Machine-learning estimates for possibly hypothetical materials (not simulated directly).

According to ML-r2SCAN with HSE06 band edges, O on S's site in Mg2SnS4 (Pnma) (remark: further charges may be stable) has a charge-state transition level (1-/0) referenced to the VBM of 3.17 eV. According to ML-DFT (r2SCAN), Bi(IO3)3 (P21/c) (temperature: 300) has an average lattice thermal conductivity κ$_{L}$ at 300 K without isotope scattering (Boltzmann transport equation, r2SCAN) of 0.94 W/(m·K).